According to ML-r²SCAN, a neutral missing Au atom (V_Au) in Ag6Al3AuGe2RuZn15 (C2/m, No. 12) (Au-rich chemical potentials) has a formation enthalpy of 1.1 eV. According to ML-r²SCAN, a neutral missing P atom (V_P) in Cd2Co12P7 (P-6, No. 174) (P-rich chemical potentials) has a formation enthalpy of 2.3 eV. At the ML-r2SCAN+rVV10 level, a neutral missing Mg atom (V_Mg) in MgPt2Ti (Fm-3m, No. 225) (Mg-rich chemical potentials) shows a formation enthalpy of 2.1 eV. According to ML-r²SCAN, a neutral Al vacancy in Ba2AgAl7 (P-4m2) (Al-rich) has a formation enthalpy of 1.1 eV. According to ML-r2SCAN+U, a neutral missing Re atom (V_Re) in Ba2FeO6Re (I4/mmm, No. 139) (Re-rich chemical potentials) has a formation enthalpy of 3.1 eV. At the ML-r²SCAN level, a neutral missing Ce atom (V_Ce) in Ce4O18Pd2Ra4Zr (P-1, No. 2) (Ce-rich chemical potentials) shows a formation enthalpy of 13.9 eV. According to ML-r2SCAN+rVV10, a neutral O vacancy in Si2O(BO3)2 (Cm) (O-rich) has a formation enthalpy of 5.1 eV. At the ML-r2SCAN+rVV10 level, a neutral missing Ag atom (V_Ag) in AgBiHg2S4 (Cm, No. 8) (Ag-rich chemical potentials) shows a formation enthalpy of 0.7 eV. At the ML-r²SCAN level, a neutral missing O atom (V_O) in BiO6Sc2 (P42/mnm, No. 136) (O-rich chemical potentials) shows a formation enthalpy of -0.2 eV. According to ML-r²SCAN, a neutral missing Te atom (V_Te) in AuInSnTe4 (I-4, No. 82) (Te-rich chemical potentials) has a formation enthalpy of 1.4 eV. According to ML-r²SCAN, a neutral Ir vacancy in WIr3 (Pm-3m) (Ir-rich) has a formation enthalpy of 2.5 eV. According to ML-r²SCAN, a neutral missing Ti atom (V_Ti) in O32TiZr15 (P1, No. 1) (Ti-rich chemical potentials) has a formation enthalpy of 14.5 eV.